Values estimated by a neural network for materials that may not exist:

Calculations on Im-3m Na(111) on Pm-3m SrTiO3(110) with ML-r2SCAN+rVV10 yield a shortest nearest-neighbor distance across the interface of 2.27 Å.
Calculations on the RbNdS2(10-14) (R-3m)/Ta3AlC2(0001) (P6_3/mmc) interface with ML-r2SCAN+rVV10 yield a shortest nearest-neighbor distance across the interface of 2.52 Å.